Estimated by a model fitted to DFT

crystal; symmetry; system; theory; remark; transition level ε(2+/+) measured from the VBM [eV]
monoclinic HfO2; P21/c; Te on O's site next to interstitial vanadium (V, which isn't a vacancy); ML-HSE06; shallow levels aren't counted; 3.13